compound; space group; theory; remark; result
orthorhombic CPN3; I212121; ML-DFT-HSE06; without LO-TO splitting; highest-frequency Γ mode without LO–TO splitting 2254 1/cm
interface of Al0.375Ga0.625As0.5625Sb0.4375 with In0.25Al0.1875Ga0.5625As0.875Sb0.125, strained to InP (001); -; ML-HSE06 with spin–orbit coupling; this method failed a lab check; conduction-band offset (In0.25Al0.1875Ga0.5625As0.875Sb0.125 minus Al0.375Ga0.625As0.5625Sb0.4375) -0.49 eV
amorphous HfO2/PtZr3 interface; -; ML-DFT-r2SCAN; a learned potential made the glass; unrelaxed work of separation 3.54 J/m^2
triclinic MnSbF6; P-1; ML-DFT-HSE06; -; electronic part of the relative permittivity (εel) 2.42